Estimated by a model fitted to DFT

[ML-estimated HSE06 hybrid DFT] ZB gallium(III) arsenide, N at the As position paired with W at the Ga position (N_{As}–W_{Ga}): pair binding energy for Fermi level at the conduction band minimum (positive if bound) = 0.64 eV
[ML-HSE06 hybrid DFT] B4 zinc(II) oxide, Ca at the Zn position paired with Cu at the Zn position (Ca_{Zn}–Cu_{Zn}): pair binding energy for neutral defects (positive if bound) = 0.08 eV